Predictions of a model fitted to DFT for materials that may not exist (not simulated directly).

Within ML-r²SCAN+rVV10, a-Ta$_{9}$Te$_{77}$Se$_{14}$ (remark: a learned potential made the glass) is found to have a formation energy of -0.02 eV/atom.
Ir$_{3}$CoK$_{4}$S$_{8}$ (space group R$\bar{3}$m) was studied in ML-r2SCAN, where its bulk modulus equals 74 GPa.
Within ML-r²SCAN with HSE06 band edges, Ti$_{4}$P$_{3}$ deposited on Si(001) (remark: this method failed a lab check) is found to have an electron barrier of 0.34 eV.
ordered Li$_{2}$Ti$_{0.5}$Hf$_{0.5}$O$_{3}$ (space group C2) was studied in ML-r²SCAN+U, where its mean electron effective mass equals 2.8 m_e.
Within ML-r²SCAN+rVV10 with HSE06 band edges, Li on Cd's site in CdSnSbP (space group Cc) (remark: further charges may be stable) is found to have a transition level above valence band (0/-1) of 0.01 eV.
Within ML-r²SCAN+rVV10, NbInHf$_{3}$ (space group Cmcm) is found to have a shear modulus of 52 GPa.
a-Ge$_{26}$Se$_{48}$Sb$_{26}$ was studied in ML-r²SCAN+rVV10 (remark: a learned potential made the glass), where its Young's modulus equals 23.9 GPa.
Within ML-HSE06 + SOC, the InAs/InAsSb (Sb fraction 0.4375) interface on a (001) GaSb substrate (remark: this method failed a lab check) is found to have a hole barrier from the first layer into the second of -0.44 eV.
Within ML-r²SCAN with hybrid band edges, amorphous Zr1O1.45N0.36 on Si (remark: a learned potential made the glass; this method failed a lab check) is found to have an electron barrier of 0.76 eV.
Within ML-r2SCAN, GaCu$_{2}$SrGe (space group Imm2) is found to have a formation energy of -0.34 eV/atom.
Within ML-r2SCAN, In$_{2}$BaTe$_{4}$ (space group Cccm) (remark: without LO-TO splitting) is found to have a highest zone-center phonon frequency of 189 cm-1.
Within ML-r2SCAN, the (101) surface of Sr3AlAs3 (space group Cmce) is found to have an adsorption energy of H2O by r2SCAN of -0.84 eV.
LiSmSn (space group P63mc) was studied in ML-PBEsol + SOC, where its phonon-limited resistivity at 300 K equals 40.1 μΩ cm.
AlCoY$_{3}$S$_{7}$ (space group P6$_{3}$) was studied in ML-HSE06, where its estimated band gap equals 2.14 eV.
Within ML-r²SCAN+rVV10, NiSCl (space group Pmmn) is found to have a formation energy of -0.57 eV/atom.
Ga$_{3}$LaBaO$_{7}$ (space group P1) (temperature: 300) was studied in ML-r2SCAN, where its mean lattice thermal conductivity with one isotope of each element at 300 K by the Boltzmann equation in r2SCAN equals 1.48 W/(m K).
Au$_{4}$Lu (space group I4/m) was studied in ML-r2SCAN, where its bulk modulus equals 136 GPa.
the Re$_{3}$Bi/a-HfO$_{2}$ interface was studied in ML-r2SCAN (remark: a learned potential made the glass), where its unrelaxed work of separation equals 0.18 J/m².
Within ML-r2SCAN, the largely disordered IrLu/a-ZrO$_{2}$ interface, with 4.5 interfacial O atoms per nm² (remark: a learned potential made the glass; this method failed a lab check) is found to have an effective work function of 3.62 eV.
a-Y$_{0.8}$Nd$_{0.2}$O$_{1.5}$ in contact with Si was studied in ML-r²SCAN with hybrid band edges (remark: a learned potential made the glass; this method failed a lab check; 4f levels left out), where its electron barrier equals 1.63 eV.
Within an ML model of a dielectric-dependent hybrid + SOC, the LaScO$_{3}$/K$_{0.5}$Ag$_{0.5}$TaO$_{3}$ interface on a (001) La$_{0.5}$Y$_{0.5}$Al$_{0.5}$Lu$_{0.5}$O$_{3}$ substrate (remark: this method failed a lab check) is found to have a hole barrier from the first layer into the second of -0.19 eV.
Within ML-r2SCAN, amorphous 72.6HfO$_{2}$-15.3Al$_{2}$O$_{3}$-12.1La$_{2}$O$_{3}$ (mol%) (remark: a learned potential made the glass) is found to have a static dielectric constant of 18.1.
the PbHfO$_{3}$/LaIn$_{0.25}$Lu$_{0.75}$O$_{3}$ interface on a (001) La$_{0.5}$Bi$_{0.5}$Ga$_{0.25}$Sc$_{0.75}$O$_{3}$ substrate was studied in an ML model of a dielectric-dependent hybrid + SOC (remark: this method failed a lab check), where its electron barrier from the first layer into the second equals 2.62 eV.
monolayer MoTe2 on HfTe2 was studied in ML-r²SCAN+rVV10, where its unrelaxed work of separation equals 0.27 J/m².
RuCdAg$_{2}$S$_{4}$ (space group Pmn2$_{1}$) (temperature: 300) was studied in ML-r2SCAN, where its mean lattice thermal conductivity with one isotope of each element at 300 K by the Boltzmann equation in r2SCAN equals 0.80 W/(m K).
F$_{\mathrm{S}}$ in As$_{2}$S$_{3}$ (arsenic trisulfide) (space group P$\bar{1}$) was studied in ML-r²SCAN+rVV10 with HSE06 band edges (remark: further charges may be stable), where its transition level above valence band (0/-1) equals 1.47 eV.
NaOH (2L) was studied in ML-r²SCAN+rVV10 (remark: this method failed a lab check), where its work of separation equals 0.379 J/m².
a-Sb$_{7}$Se$_{71}$Te$_{22}$ was studied in ML-r²SCAN+rVV10 (remark: a learned potential made the glass), where its formation energy equals 0.07 eV/atom.
Within an ML model of a dielectric-dependent hybrid + SOC, the β-Al$_{0.75}$In$_{0.5}$Ga$_{0.75}$O$_{3}$/β-(Al$_{0.125}$Ga$_{0.875}$)$_{2}$O$_{3}$ interface on a (001) β-Al$_{1.5}$In$_{0.5}$O$_{3}$ substrate (remark: this method failed a lab check) is found to have a hole barrier from the first layer into the second of 0.09 eV.
Ta$_{20}$Cu$_{4}$Te$_{3}$Rh$_{5}$ (space group Cmcm) was studied in ML-r2SCAN, where its formation energy equals -0.24 eV/atom.
Within ML-r2SCAN, the (100) surface of W2ZrO8 (space group Fd-3m) is found to have an ionization energy of 8.52 eV.
monoclinic KNd2NbO6 (space group P21/c, monoclinic) was studied in ML-HSE06 (remark: 4f levels left out), where its estimated band gap equals 5.12 eV.